* amorphous zirconium titanium lanthanum hafnium oxide (Zr₀.₆₄Ti₀.₂₃La₀.₁Hf₀.₀₃O₁.₉₅): ML-r2SCAN with HSE06's shift (remark: a learned potential made the glass; this method failed a lab check) estimated Tauc gap 4.47 eV
* amorphous Ta85Ti9Y6 oxide: ML-r2SCAN with HSE06's shift (remark: a learned potential made the glass; this method failed a lab check) estimated Tauc gap 4.55 eV
* amorphous tantalum aluminum titanium oxide (Ta₀.₇₅Al₀.₁₈Ti₀.₀₇O₂.₂₈₅): ML-r2SCAN with HSE06's shift (remark: a learned potential made the glass; this method failed a lab check) estimated Tauc gap 4.61 eV
* amorphous hafnium yttrium titanium oxide (Hf₀.₇₇Y₀.₁₄Ti₀.₀₉O₁.₉₃): ML-r2SCAN with HSE06's shift (remark: a learned potential made the glass; this method failed a lab check) estimated Tauc gap 4.48 eV
* amorphous B oxynitride with 71% N: ML-r2SCAN with HSE06's shift (remark: a learned potential made the glass; this method failed a lab check) estimated Tauc gap 4.72 eV
* amorphous As40Si43S17: ML-r2SCAN with HSE06's shift (remark: a learned potential made the glass; this method failed a lab check) estimated Tauc gap 1.44 eV
* amorphous Al51Ti20Si18La11 oxide: ML-r2SCAN with HSE06's shift (remark: a learned potential made the glass; this method failed a lab check) estimated Tauc gap 4.56 eV
* amorphous As26Te37S37: ML-r2SCAN with HSE06's shift (remark: a learned potential made the glass; this method failed a lab check) estimated Tauc gap 0.92 eV